BiCaFrCl6 (#149) / ML-r2SCAN+rVV10 / electron band mass: 1.61 mₑ
YMgAlS4 (Imma) / ML-r2SCAN / electron band mass: 0.33 mₑ
C12H18AgN5O3S (#31) / ML-r2SCAN+rVV10 / electron band mass: 5.3 mₑ
Ho6GeMoSe14 (Pc) / ML-r2SCAN+rVV10 / electron band mass: 1.85 mₑ
WY2Ac6K8O19 (#12) / ML-r2SCAN+U / electron band mass: 2.17 mₑ
Fe8H8O4Ag (#2) / ML-r2SCAN+rVV10 / electron band mass: 2.20 mₑ
Rb2MgMnH6 (P-3m1) / ML-r2SCAN / electron band mass: 2.68 mₑ
ZrPuN2O (#1) / ML-r2SCAN / electron band mass: 6.3 mₑ
FrTaO2F2 (P21/m) / ML-r2SCAN / electron band mass: 1.30 mₑ
CdLa2O4 (#62) / ML-r2SCAN / electron band mass: 0.59 mₑ
Co4Zn2La2Sb2O15 (#160) / ML-r2SCAN / electron band mass: 2.18 mₑ
NbAcS2O8 (#82) / ML-r2SCAN+U / electron band mass: 6.1 mₑ
Sc2Lu4Ge3O15 (#58) / ML-r2SCAN, without spin-orbit coupling, over all directions / electron band mass: 0.49 mₑ
Ra2SrBr6 (Immm) / ML-r2SCAN+rVV10 / electron band mass: 0.39 mₑ
PuMnF6 (#12) / ML-r2SCAN+U+rVV10 / electron band mass: 10.2 mₑ
Tl2CaSe2 (Ibam) / ML-r2SCAN / electron band mass: 0.42 mₑ
HgSc2S4 (P-42m) / ML-r2SCAN+rVV10, without spin-orbit coupling, over all directions / electron band mass: 0.38 mₑ
CeZnTl2Se4 (#35) / ML-r2SCAN+rVV10 / electron band mass: 26.1 mₑ
Tm2CSe (#194) / ML-r2SCAN / electron band mass: 0.266 mₑ
InAuTeSe (#24) / ML-r2SCAN / electron band mass: 0.247 mₑ
Ga4Al6BeO16 (#8) / ML-r2SCAN+rVV10 / electron band mass: 0.39 mₑ
CsK2PdF5 (P4/mbm) / ML-r2SCAN / electron band mass: 34 mₑ
Cs4Ca3Cl10 (C2) / ML-r2SCAN / electron band mass: 0.48 mₑ
SrLaCrRuO6 (P2/c) / ML-r2SCAN / electron band mass: 3.1 mₑ